amorphous Ge17P9S34Te40 / ML-r2SCAN+rVV10 (remark: a learned potential made the glass) / tensile modulus 17.7 GPa